Calculated results with some random noise added

Calculations on a nearest-neighbor pair of Hf at a Si site and Hf in place of one Si atom in α-quartz SiO2 [P3221] with approximate HSE06 yield a reaction energy gain for Hf_Si(0) + Hf_Si(0) → Hf_Si–Hf_Si(0) of -0.53 eV.
With approximate HSE06, we obtain for a single Hf atom replacing Al directly beside interstitial H in wurtzite AlN a binding energy of the -1 complex of 0.62 eV.
Calculations on a nearest-neighbor pair of a H atom at an interstitial site and a vacancy on the Si site in zinc-blende SiGe (an ordered alloy) with approximate HSE06 yield a pair binding energy at total charge -3 of 1.54 eV.
Calculations on a complex of a C self-interstitial and a vanadium-for-Si substitution in 4H-SiC [P6_3mc, No. 186] with approximate HSE06 hybrid DFT yield a pairing energy (vanadium_Si⁰ + C_i⁰ → (vanadium_Si-C_i)⁰, positive = bound) of 2.2 eV.
Calculations on Ar on interstitial sites carrying total charge 0 in HfSiO4 (zircon-type) with approximate r2SCAN yield an activation energy for migration (along [0 0 1]) of 0.08 eV.
With approximate HSE06, we obtain for interstitially diffusing Al in charge state +3 in ZnS (zinc-blende) (remark: In r2SCAN a form with the displaced host atom further from the guest, or the host further rearranged, lies up to 0.3 eV below the lowest compact form) a diffusion barrier (in all three dimensions) of 1.7 eV.
With approximate HSE06, we obtain for a single Cd vacancy as a nearest neighbour of one As atom in place of a host Te atom in zinc-blende CdTe (remark: As_Te–v_Cd(+2) can rearrange into a lower defect; As_Te–v_Cd can rearrange into a lower defect; the host may rearrange around As_Te(+1)) a stabilization energy of the pair in As_Te(+1) + v_Cd(0) + h⁺ → As_Te–v_Cd(+2) of 2.05 eV.
With approximate HSE06, we obtain for a P atom occupying a Ge site beside an Al_Ge substitution in alpha-quartz GeO2 [P3121] a binding energy in the neutral charge state of 5.24 eV.
With approximate HSE06, we obtain for Ge on La's site next to Si on La's site in hexagonal La2O3 a binding energy (positive if they attract) (Fermi level at the host's own trapped hole's level) of 0.12 eV.
With approximate HSE06, we obtain for a complex of C substituting for Ga and substitutional Si on the Ga site at nearest-neighbour separation in wurtzite GaN [P63mc] a binding energy (positive if they attract) (Fermi level at the valence band's top) of 0.18 eV.
Calculations on B migration by the vacancy mechanism in GaP [F-43m] (zinc-blende, on Ga's site, paired with a vacancy of Ga, charge -3) with approximate r2SCAN (remark: The lowest form's or the saddle's largest moves, in the smaller cell and then in HSE06, add up to over 0.8 Å, so HSE06's value is less sure) yield an energy barrier for diffusion (excluding formation) (in all three dimensions) of 2.77 eV.
Calculations on Y on Zr moving with a neighbouring V_Zr carrying total charge -5 in monoclinic ZrO2 with approximate HSE06 (remark: The guest and the vacancy have formal charges of one sign, so they may repel, and be kept together only by the definition) yield a migration energy (along [0 0 1]) of 1.96 eV.
Calculations on a H_i interstitial beside the O vacancy in zircon, ZrSiO4 with approximate HSE06 (remark: the atom fills the vacancy) yield a E(+3/+1) − E_VBM of 2.64 eV.
Calculations on a complex of a H atom at an interstitial site and a H interstitial in zinc-blende ZnSe with approximate HSE06 yield a ε(+2/0) − E_V of 0.02 eV.
Calculations on substitutional S on the O sublattice next to a Ti_Hf substitution in monoclinic HfO2 with approximate HSE06 (remark: S_O–Ti_Hf(+6) may not be converged; the host may rearrange around S_O–Ti_Hf(+6); the host may rearrange around S_O(+6); S_O(+6) may not be converged) yield a binding energy for S_O(+6) + Ti_Hf(0) → S_O–Ti_Hf(+6) of 1.32 eV.
With approximate HSE06, we obtain for Ta migration by the interstitial mechanism in BAs [F-43m] (zinc-blende, charge +1) a migration barrier (in all three dimensions) of 3.28 eV.
With approximate HSE06, we obtain for nitrogen substituting for oxygen next to sulfur replacing an oxygen atom in wurtzite ZnO (remark: N_O–S_O(+4) may not be converged; N_O–S_O can rearrange into a lower defect) a E(+4/+3) − E_VBM of 0.16 eV.
Calculations on a complex of Y in place of one Zr atom and a H_i interstitial in HfZrO4 [Pc] (an ordered alloy) with approximate HSE06 yield a binding energy (positive if they attract) (Fermi level at mid-gap) of 0.02 eV.
Calculations on the first-neighbour pair formed by one Ga atom in place of a host Si atom and a single C interstitial in diamond cubic Si [Fd-3m] with approximate HSE06 yield a binding energy (positive if they attract) (Ga_Si(-1) + C_i(0) → Ga_Si–C_i(-1)) of 0.51 eV.
Calculations on Cl interstitial in charge state -1 in C (diamond-cubic) with approximate HSE06 (remark: The program warned of excitonic_instability at the lowest form or on the highest hop, so an electronic state may not be the lowest; At the highest saddle the closed shell isn't the lowest electronic state; If the spin changes on the way, to 2 unpaired electrons, the barrier in r2SCAN could be as low as 2.56 eV; If the spin changes on the way, to 2 unpaired electrons, the barrier in HSE06 could be as low as 2.89 eV) yield an energy barrier for diffusion (excluding formation) (in all three dimensions) of 2.89 eV.
Calculations on substitutional Mg on the Ir sublattice diffusing with a Ir vacancy in fcc Ir with approximate r2SCAN yield a long-range migration barrier (in all three dimensions) of 3.23 eV.
With approximate HSE06, we obtain for Ar_int [0] in SrTiO3 [I4/mcm] (tetragonal) a migration energy (within the (1 -1 0) plane) of 0.15 eV.
Calculations on Ga on In's site next to Ti on In's site in bixbyite In2O3 [Ia-3] with approximate HSE06 yield a binding energy (attraction positive) for Ga_In(+1) + Ti_In(+1) → Ga_In–Ti_In(+2) of -0.09 eV.
With approximate HSE06, we obtain for F at an O site beside C on the O site in alpha-Al2O3 an energy gain upon C_O(0) + F_O(+1) → C_O–F_O(+1) of 0.1 eV.